This document contains no calculations or measurements, only machine-learned estimates of what each named method would give. Some random noise has been added.

Estimated HSE06 | the complex formed by N incorporated on the P sublattice and Na at an interstitial site in ZB InP | binding energy (positive if they attract) (between neutral defects) | 0.6 eV
The entry for the Y–As complex (Y_{Zn}–As_{Zn}) in cubic zinc(II) sulfide records the estimated HSE06 pairing energy (positive if bound) for neutral defects as 0.8 eV.
Q: What is the estimated HSE06 complex binding energy (positive means attraction) for neutral defects for the Sc_i–Ta_i pair in zinc blende gallium arsenide? A: 1.3 eV.
Within estimated HSE06, the pairing energy (energy cost of separating the pair) for neutral pair from neutral constituents for Bi on O's site next to interstitial Mo in Si2N2O (Cmc21) comes to about 4.35 eV.
Note that the estimated HSE06 association energy (> 0 is attractive) for neutral defects for Te on P's site next to interstitial Nb in zinc-blende InP (F-43m) is -0.3 eV.
Modelling a vacancy of Ti next to a vacancy of Ti in anatase TiO2 (I41/amd) with estimated HSE06, one finds that the pair binding energy (energy released on pairing) for neutral defects is 1.1 eV.
System: Bi on N's site next to Te on N's site in beta-Si3N4 (P63/m); functional: estimated HSE06; complex binding energy (neutral defects, > 0 is attractive): 0.73 eV.
For the association energy (neutral pair from neutral constituents, positive if bound) for substitutional barium on the zinc site neighboring a molybdenum interstitial in zinc-blende ZnSe, the estimated HSE06 value is 0.66 eV.
Modelling a complex of an adsorbed O atom and an extra Li atom on the monolayer at nearest-neighbour separation in ML tungsten diselenide with estimated HSE06, one finds that the pair dissociation energy (energy needed to split the neutral pair into isolated neutral defects) is 1.48 eV.
What does estimated HSE06 give for the pairing energy (positive means attraction) for neutral pair from neutral constituents of a Mn–Ta defect pair (Mn_Hf–Ta_Zr) in ordered Hf0.5Zr0.5O2 (Pc, an ordered alloy)? about 3.88 eV.
Going by estimated HSE06, the E_bind for neutral defects (energy cost of separating the pair) for a defect pair of vanadium at an interstitial site and an O-site vacancy in bixbyite In2O3 (Ia-3, cubic) should be 0.7 eV.
For the binding energy (positive if they attract) (between neutral defects) of the sodium interstitial next to gallium incorporated on the molybdenum sublattice in 2H-MoS₂, estimated HSE06 yields 1.4 eV.
Our estimated HSE06 estimate of the pairing energy (neutral pair from neutral constituents, isolated defects minus complex) for the (S_O + Li_Si) complex in disilicon dinitride oxide (Cmc21, #36) is about 2.4 eV.
What does estimated HSE06 give for the binding energy (positive if they attract) (between neutral defects) of interstitial Au next to interstitial F in MgO (Fm-3m)? 2.8 eV.
[estimated HSE06] The pairing energy (neutral defects, isolated defects minus complex) for As on La's site next to F on O's site in hexagonal La2O3 (P-3m1) is 0.5 eV.
Estimated HSE06 predicts the E_bind (neutral pair from neutral constituents, positive means attraction) for B_{W}–Cr_{W} in tungstenite (WS2) (P6_3/mmc) to be 0.8 eV.
The binding energy (positive if they attract) (between neutral defects) obtained with estimated HSE06 for Cd on C's site next to interstitial Pd in C (Fd-3m) is 3.80 eV.
Result for interstitial Mn next to interstitial Ti in 2H-WS2 (P63/mmc), estimated HSE06 level, pair binding energy (neutral pair from neutral constituents, positive if bound): 1.6 eV.
